Neural-network predictions:

Within ML-HSE06+SOC, the In$_{0.1875}$Al$_{0.125}$Ga$_{0.6875}$As–InGaP (In content 68.75%) heterointerface grown on InP(001) (remark: this method failed a lab check) is found to have a band offset VBM(first layer) − VBM(second layer) of 0.36 eV. Within ML-r2SCAN+rVV10, CeO$_2$ (110)/Au (111) (remark: this method failed a lab check) is found to have an ideal work of separation (W$_{sep}$) of 0.86 J m⁻². Within ML-DFT (r2SCAN), Mg$_2$Ir$_3$Zn$_6$(51$\bar{1}$) in C2/m is found to have an E$_{surf}$ of 1.29 J m⁻². Within ML-hybrid DFT (HSE06), a vacancy on the Ag sublattice in Ag$_2$BeSnTeSe$_3$ in Cm (remark: further charges may be stable) is found to have an acceptor ionization energy (-1/0) of 0.06 eV.